Every entry in this file is a machine-learned estimate of what the listed functional would return, not a calculated or measured result. Some random noise has been added.

Result for an interface holding 8.0e14 sulfur atoms per square centimetre between Cu (111) and HfSiO₄ (101) (remark: this method failed a lab check: a work of adhesion's change between two substrates), ML-predicted r2SCAN+rVV10 level, interfacial work of separation: 0.5 J/m2.
The table lists the ML-predicted DFT-HSE06 interstitial binding energy (relative to the existing neutral cluster and a distant neutral interstitial, positive if bound) for the defect in diamond cubic Si (Fd-3m) made by adding the hydrogen interstitial to a vacancy decorated with one Zn on adjacent substitutional sites as 2.15 eV.
Turning to S on Si's site next to interstitial Ag in zinc-blende SiGe (F-43m, an ordered alloy), the ML-predicted DFT-HSE06 binding energy (positive if they attract) (between neutral defects) amounts to 0.9 eV.
The table lists the ML-predicted DFT-r2SCAN best-site segregation energy (interface minus semiconductor interior) for selenium substituting for Ge at the ScGe/Ge (111) interface (remark: an idealized interface) as -2.8 eV.
If you need the total association energy (energy released when the vacancy and all dopants come together, all species neutral) for a cluster of three Si and one Te substituted next to a vacancy in α-Ge, ML-predicted DFT-HSE06 gives 2.91 eV.
Next is a hydrogen–copper defect pair (H_Te–Cu_i) in zinc blende cadmium(II) telluride, where ML-predicted DFT-HSE06 puts the complex binding energy for neutral pair from neutral constituents (positive = bound) at 0.8 eV.
In this work, the binding energy (positive if they attract) (between neutral defects) for the Au-Hf pair (Au(Si)–Hf(Si)) in zinc blende SiGe (an ordered alloy) at the ML-predicted DFT-HSE06 level is 0.53 eV.
In the ML-predicted DFT-HSE06 description of a pair made of a missing O atom and a substitutional Sc impurity at the Mg site in B1 magnesium monoxide, the binding energy (positive if they attract) (between neutral defects) is 0.2 eV.
For the bulk-to-interface transfer energy (dopant energy at the best interface site minus that in the semiconductor) of an extra manganese atom between lattice sites at the interface that Si (110) forms with MoN (remark: an idealized interface), ML-predicted DFT-r2SCAN yields -0.9 eV.
